Estimates for ideal, clean interfaces

[ML-r²SCAN+rVV10] NbC (001) covered by Rh (111) (remark: this method has passed no lab check, and failed one on pairs that react): separation work = 3.6 J/m2
[ML-r²SCAN+rVV10] C2/m NbSb2(001) on Cmc21 Y3GaO6(110) (remark: this method failed a lab check: work of separation): ideal work of separation (W_sep) = 1.4 J/m2
[ML-r²SCAN+rVV10] Ta2C (01−11) covered by Pt (111) (remark: this method has passed no lab check, and failed one on pairs that react): separation work = 4.7 J/m2
[ML-r²SCAN+rVV10] Zr (0001)/Fe4N (111): ideal work of separation (W_sep) = 4.7 J/m2
[ML-r²SCAN+rVV10] LaYO3 (100)/ScAlN2 (010) [wurtzite (10-10)]: ideal work of separation (W_sep) = 1.8 J/m2
[ML-r²SCAN+rVV10] Imm2 Cu2SnTe3(101) on I-42m Cu2WS4(001) (remark: this method failed a lab check: work of separation): ideal work of separation (W_sep) = 0.3 J/m2
[ML-r²SCAN+rVV10] P63/mmc Pt2B(0001) on I4/mmm Mn2Au(103): ideal work of separation (W_sep) = 3.6 J/m2
[ML-r²SCAN+rVV10] I4/mcm Hf2Si(001) on Fm-3m Mg2Ge(110) (remark: this method failed a lab check: work of separation): ideal work of separation (W_sep) = 2.4 J/m2
[ML-r²SCAN+rVV10] YB6 (111) covered by La (001) (remark: this method has passed no lab check, and failed one on pairs that react): separation work = 2.1 J/m2
[ML-r²SCAN+rVV10] Pm-3n Mo3Ga(100) on Pmc21 InGaN2(010) [wurtzite (10-10)] (remark: this method failed a lab check: work of separation): ideal work of separation (W_sep) = 3 J/m2
[ML-r²SCAN+rVV10] WC (10-11)/KCuO2 (110) (remark: this method failed a lab check: work of separation): ideal work of separation (W_sep) = 3.2 J/m2
[ML-r²SCAN+rVV10] Mg2Si (111)/Ga2Se3 (010): ideal work of separation (W_sep) = 0.9 J/m2
[ML-r²SCAN+rVV10] Y3TaO7 (100)/AlInAs2 (100) [zincblende (110)]: ideal work of separation (W_sep) = 1 J/m2
[ML-r²SCAN+rVV10] Fd-3m Lu2Ti2O7(110) on R-3m LaSb5O12(10-14): ideal work of separation (W_sep) = 1.1 J/m2
[ML-r²SCAN+rVV10] Nb3B2 (110)/Rh2P (111): ideal work of separation (W_sep) = 3.8 J/m2
[ML-r²SCAN+rVV10] Co2MnAl (111)/Fe (110): ideal work of separation (W_sep) = 4.9 J/m2
[ML-r²SCAN+rVV10] AcH2 (110)/t-ZrO2 (100) (remark: this method failed a lab check: work of separation): ideal work of separation (W_sep) = 1.2 J/m2
[ML-r²SCAN+rVV10] TiSi (001)/ScCl3 (0001) (remark: this method failed a lab check: work of separation): ideal work of separation (W_sep) = 0.4 J/m2
[ML-r²SCAN+rVV10] Cr5B3 (112)/Pd20Te7 (01-12): ideal work of separation (W_sep) = 3.3 J/m2
[ML-r²SCAN+rVV10] VIr3 (100)/HfW2 (111): ideal work of separation (W_sep) = 6.4 J/m2
[ML-r²SCAN+rVV10] P21/m Ta2Se3(10-1) on Cmc21 Si2N2O(110) (remark: this method failed a lab check: work of separation): ideal work of separation (W_sep) = 0.6 J/m2
[ML-r²SCAN+rVV10] NbSb2 (20-1)/MgAg (100): ideal work of separation (W_sep) = 1.7 J/m2
[ML-r²SCAN+rVV10] Pnma PdGe(011) on P63/mmc Ru(10-10): ideal work of separation (W_sep) = 3.4 J/m2
[ML-r²SCAN+rVV10] P63/mmc Lu(0001) on Pnnm NiSb2(010): ideal work of separation (W_sep) = 2.8 J/m2